ML estimates

| Compound | Symmetry | System | Method | Remark | Result |
|---|---|---|---|---|---|
| glassy Si0.66Sc0.3Ti0.04O0.984N0.578 | - | - | an ML model of a learned potential | - | density 3.00 g/cc |
| Hg2P2SSi | #119 | - | ML-r2SCAN meta-GGA | without LO-TO splitting | highest Γ-point phonon frequency 487 cm^-1 |
| GaMn2Zn | #123 | - | ML-r2SCAN meta-GGA | - | intrinsic resistivity at 300 K 21.1 μΩ-cm |
| PtSc3Zn | #63 | (001) face | ML-RPBE | - | DFT-RPBE adsorption energy E_ads of N -2.68 eV |
| 4H-SiC with an amorphous Be2Ta2O7 overlayer | - | - | ML-r²SCAN with hybrid band edges | a learned potential made the glass; this method failed a lab check | conduction-edge offset (Be2Ta2O7 relative to 4H-SiC) 0.54 eV |
| glassy (SrO)0.5(SiO2)0.28(TiO2)0.22 | - | - | an ML model of a learned potential | - | density 3.89 g/cc |
| C2/c BiVO4(11-1) on Pn-3m Ag2O(110) | - | - | ML-r²SCAN+rVV10 with HSE06 band edges | - | valence band step from Ag2O to BiVO4 -1.12 eV |
| Ag4Ge2Lu4Sr2Te13 | #11 | - | ML-r²SCAN+D4 | - | elastic shear modulus 18.8 GPa |
| In0.9375Ga0.0625As/In0.375Al0.5625Ga0.0625As on GaSb(110) | - | - | ML-HSE06+SOC | this method failed a lab check | valence band step from In0.375Al0.5625Ga0.0625As to In0.9375Ga0.0625As 0.10 eV |
| BaO4PaRb | #107 | - | ML-r2SCAN meta-GGA | without LO-TO splitting | highest Γ-point phonon frequency 603 cm^-1 |
| glassy B0.65Al0.35O1.265N0.156 | - | - | ML-r2SCAN meta-GGA | a learned potential made the glass | dielectric constant κ (static) 5.26 |
| Ge in Co at 550 K | - | - | ML-r2SCAN meta-GGA | - | free energy of grain boundary segregation -0.33 eV |